# Predictions of a model fitted to DFT for known or invented materials

Ti3Fe3CoRu in R-3m | ML-DFT-r2SCAN | modulus of elasticity in shear 93 GPa
Ba2Pd2Rh in R-3m | ML-r²SCAN+rVV10 | modulus of elasticity in shear 11 GPa
Zr3V3MoAs2Se9N6 in Amm2 | ML-DFT-r2SCAN | modulus of elasticity in shear 26 GPa
ordered MgTe0.25S0.75 in R3m | ML-r²SCAN+rVV10 | modulus of elasticity in shear 19 GPa